# Neural-network predictions for possibly hypothetical materials

ML-r2SCAN gives KC₂N₇O₆(010) surface (space group #2) (from the bulk band edges) an ionization energy of 7.5 eV. ML-r2SCAN predicts that ZnAl₂HfN₄ (space group #31) (temperature: 300) has a mean lattice thermal conductivity with one isotope of each element at 300 K by the Boltzmann equation in r2SCAN of 36 W/(m K).